1. SrAgTeF (space group P4/nmm): ML-hybrid DFT (HSE06) estimated least direct gap with spin-orbit coupling 1.98 eV
2. NaCsSrF6 (space group P-31c): ML-DFT (r2SCAN) estimated least direct gap with spin-orbit coupling 2.44 eV